crystal, symmetry, functional, remark, result
TlPrCr2O8, Pmm2, ML-r2SCAN, 4f levels left out, predicted lowest direct energy gap with spin–orbit effects 2.6 eV
Ba₄La₂Si₃, Cmmm, ML-r2SCAN, -, interband imaginary permittivity ε″ at 1 eV 15
GaPt₂, P4̄m2, ML-r2SCAN+rVV10, -, mean atomic volume 15 Å3/atom
Tm₂Ir₃Ga₉, Cmcm, ML-r2SCAN, -, λ at the reflectance dip 603 nm
In₃Si₃SnPPd₈, Amm2, ML-r2SCAN, -, S-wave velocity V_S 2.2 km/s
AuCrSnSe₃, Cmcm, ML-r2SCAN, -, C66 25 GPa
Ba₂GeO₃, P2₁3, ML-r2SCAN+U, -, density 5.3 g/cm³
BaInSnH, P3m1, ML-r2SCAN, -, r2SCAN band gap without spin-orbit coupling 0.6 eV
Ba₄In₇Bi₁₄Te₂₄, Fmmm, ML-r2SCAN+rVV10, -, mean atomic volume 35 Å3/atom
Au6Zn5Al, C2/m, ML-r2SCAN, -, 633 nm reflectance 71 %
WPt₆Pd, P4/mmm, ML-r2SCAN, -, C33 359 GPa
Ca₂PdZn₇, P4̄m2, ML-r2SCAN, -, longitudinal sound velocity 4.0 km/s